Surrogate-model predictions for materials that may not exist (not calculations)

[ML-r2SCAN+rVV10 with HSE06 band edges] P-4m2 Ga₂AsP(001) [zincblende (100)]/P6₃mc ZnS(0001)B [4H polytype] heterostructure, lattice match 2: valence offset (film less substrate) = 1.3 eV
[ML-r2SCAN+rVV10 with HSE06 band edges] Fm-3m PbSe(111)/C2/m MnPS₃(001) heterostructure: valence offset (film less substrate) = 2.5 eV
[ML-r2SCAN+rVV10 with HSE06 band edges] P21/m HfS3(001) on C2/m Na5NpO6(010): valence offset (film less substrate) = -0.8 eV
[ML-r2SCAN+rVV10 with HSE06 band edges] Pnma LaGaO₃(110)/P6₃mc BeO(10-10) heterostructure: valence offset (film less substrate) = 0.1 eV